ML-r²SCAN+rVV10 gives non-crystalline Y2O3/Al2O3-doped SiO2 (16 mol% Y2O3 and 6.7 mol% Al2O3) (remark: a learned potential made the glass) an energy of formation from the elements of -3.22 eV per atom. ML-r²SCAN predicts that the (111) surface of Co4Al2C (Fd-3m) has a surface formation energy of 2.24 J m⁻². ML-r²SCAN on a learned potential's paths gives Fe vacancy (V_Fe) diffusion in WFe7 (P-6m2, #187) (path: the easiest) an activation energy for migration of 0.77 eV. ML-r²SCAN+rVV10 with HSE06 band edges gives Bi2Se3O10(110) with a Hf(10-10) overlayer (remark: this method failed a lab check) a barrier height ΦBn of 1.33 eV. ML-r²SCAN predicts that La/Be site exchange in Be3LaCu2O8 (Amm2, #38) (charge: 0) has an antisite pair formation energy (nearby sites) of 4.19 eV. ML-r²SCAN gives CaGd2Sn3 (Fddd, #70) (remark: without LO-TO splitting) a top zone-centre optical mode of 183 1/cm. an ML model of a learned potential gives non-crystalline As0.25S0.75 a volumetric mass density of 2.58 g cm⁻³. ML-r²SCAN gives the (11-20) surface of La15Ta3P3Pb9W (P63/mcm, #193) a workfunction of 3.31 eV. ML-r²SCAN predicts that In in Ta at 550 K has a grain boundary segregation free energy of -0.36 eV. ML-r²SCAN+rVV10 predicts that Pb2ZrTiO6(110) [perovskite (100)] on top of Sr2TiO4(001) (remark: this method failed a lab check) has a work of interfacial separation of 2.63 J m⁻². ML-r²SCAN+rVV10 predicts that amorphous Ta76Te24 oxide (remark: a learned potential made the glass) has a volumetric mass density of 7.00 g cm⁻³. ML-r²SCAN predicts that the (010) surface of YSc2Zr3N6 (C2/m, #12) has a surface formation energy of 1.53 J m⁻².